All results below come from a machine-learned surrogate that estimates what the named method would give; none is a calculation or measurement. Some random noise has been added.

The ML-estimated DFT-HSE06 value of the capture energy (drop in energy on adding one neutral interstitial to the neutral cluster) for the complex formed when the Fe_i defect joins a complex of one vacancy and three Bi on adjoining lattice sites in Si is 1.1 eV.
Entry for the defect in Ge made by adding interstitial Co to a cluster of three Zn substituted next to a vacancy (remark: all defects neutral): ML-estimated DFT-HSE06 incremental interstitial binding energy = 1.7 eV.
Evaluating the incremental interstitial binding energy for diamond-cubic Ge (Fd-3m) containing the Al_i defect attached to the SiV cluster (remark: all defects neutral) with ML-estimated DFT-HSE06 gives 5.78 eV.
If ML-estimated DFT-HSE06 is used for a vacancy whose nearest neighbours include three In and one Mg in Ge (remark: all defects neutral), the resulting total binding energy is 4.28 eV.
